ML estimates for materials that may not exist.

compound; symmetry; method; valence-band hole effective mass [m0]
monoclinic AuUBr6; C2/m; ML-r²SCAN+U+rVV10; 2.1